Formula; Space group; Functional; Remark; Result
Zr8Ti; I4/mmm; ML-r2SCAN; -; shear elastic modulus 26.5 GPa
Au2PtZn6; Fmmm, No. 69; ML-r2SCAN, from the Fermi surface; -; mean free-carrier plasma frequency ωpl 7.65 eV
B-terminated W2B (001) covered by CuAu (101); -; ML-r2SCAN+rVV10; this method failed a lab check; work of separation 2.93 J/m^2
Co7Sb3 (102); Amm2, No. 38; ML-RPBE; -; E_ads(N) from RPBE -0.02 eV